According to ML-r2SCAN+U, Mo2O8Ta (Cm) has a largest atomic moment of 0.43 μB.
At the ML-r2SCAN+rVV10 level, Mg9Ni4Y11 (Cmmm) shows a largest atomic moment of 0.115 μB.
According to ML-r2SCAN+rVV10, FeIn3Al8Sb12 (P1) has a largest atomic moment of 3.50 μB.
At the ML-DFT-r2SCAN level, Co21PdTe2Zn17 (I4mm) shows a largest atomic moment of 1.97 μB.
According to ML-r2SCAN+U, CRuSe6Sr (P312) has a largest atomic moment of 0.96 μB.
According to ML-DFT-r2SCAN, Mo2NbO17Pt12 (P4mm) has a largest atomic moment of 0.63 μB.
According to ML-DFT-r2SCAN, CeLa3N4 (Pm-3m) has a largest atomic moment of 0.54 μB.
At the ML-DFT-r2SCAN level, Be6Fe8Os3Sc2 (R-3m) shows a largest atomic moment of 2.66 μB.